A fitted model's guesses for possibly hypothetical materials

Task: estimate the ML-DFT-r2SCAN result for Fe5Si3 deposited on diamond (111).
Answer: areal energy density of the interface 3.76 J/m2

Q: What does ML-DFT-r2SCAN give for monoclinic Pb2SnUO6 (space group P21/c)?
A: The electronic part of the relative permittivity at the r²SCAN level is 5.92.

Task: estimate the ML-DFT-HSE06 result for vanadium at the Sn position in stannite-type Cu2CdSnTe4 (remark: further charges may be stable).
Answer: acceptor ionization energy (0/-) 0.10 eV

Task: estimate the ML-DFT-HSE06 result for interstitial Se in BiIn3Se6 (space group P21/m) (remark: further charges may be stable).
Answer: (+/0) donor level above the valence band 0.56 eV

Task: estimate the ML-DFT-r2SCAN result for triclinic Na3LaS3 (space group P1).
Answer: effective mass of a hole (m*_h) 2.71 m_0

Q: What does ML-r2SCAN+rVV10 give for F-43m YNiSb(110) on P6322 BaAl2O4(10-10) (remark: this method failed a lab check)?
A: The work of separation is 1.67 J/m2.

Q: What does ML-DFT-r2SCAN give for MnCu6Ga2 (space group C2/m)?
A: The heat of formation is -0.07 eV per atom.

Task: estimate the ML-DFT-r2SCAN result for orthorhombic BeGa2SnN4 (space group Pmn21).
Answer: electronic part of the relative permittivity at the r²SCAN level 5.75

Task: estimate the ML-HSE06 + SOC result for the junction between Cd0.5625Mg0.4375Se0.75Te0.25 and Al0.25Ga0.75As grown on GaSb(001) (remark: this method failed a lab check).
Answer: VBM of Cd0.5625Mg0.4375Se0.75Te0.25 relative to Al0.25Ga0.75As -0.98 eV

Task: estimate the ML-DFT-r2SCAN result for rhombohedral Ti3Pd2Zn2 (space group R-3m).
Answer: K_0 135 GPa

Q: What does an ML model of a dielectric-dependent hybrid + SOC give for the junction between KTaO3 and SrHfO3 grown on KNbO3(001) (remark: this method failed a lab check)?
A: The VBM of KTaO3 relative to SrHfO3 is 0.19 eV.

Q: What does ML-r2SCAN+rVV10 with HSE06 band edges give for a film of RbAu (110) [Pm-3m] on Au2O3 (110) [Fdd2]?
A: The VBM of RbAu relative to Au2O3 is 1.02 eV.